| Compound | Symmetry | Case | Method | Surface formation energy [J m⁻²] |
|---|---|---|---|---|
| (1 0 0)-oriented Mg2AlSbN4 surface | I-4 | - | ML-r2SCAN | 2.37 |
| (4 0 -1)-oriented ZnP2O6 surface | C2/c | - | ML-r²SCAN+U+rVV10 | 0.92 |
| (0001)-oriented Sr3Y2Sn3 surface | P63/mcm | - | ML-r2SCAN | 0.72 |
| (1 1 3)-oriented V3Mo2Au surface | P4/mmm | - | ML-r2SCAN | 2.47 |
| (SbO)(BF4) | Pnma | (0 0 1) facet | ML-r²SCAN+rVV10 | 0.19 |
| (11-21)-oriented Ba2Sm2Zn7AgPd4 surface | P-6m2 | - | ML-r2SCAN | 0.89 |
| (1 1 0)-oriented TaNi9In2 surface | P4/mmm | - | ML-r2SCAN | 2.09 |
| (1 2 3)-oriented Cu5Zn6 surface | Immm | - | ML-LDA | 1.43 |
| (0 5 1)-oriented Zr8Ta9B2S11 surface | Imm2 | - | ML-r²SCAN+rVV10 | 1.94 |
| (1 0 -2)-oriented Ag2HgGeSe2S2 surface | C2 | - | ML-r2SCAN | 0.30 |
| Ti4Au2C2N | P-3m1 | (0001) surface | ML-r2SCAN | 0.88 |
| (1 0 0)-oriented Sr2PdAlO6 surface | I4/m | - | ML-r2SCAN | 1.16 |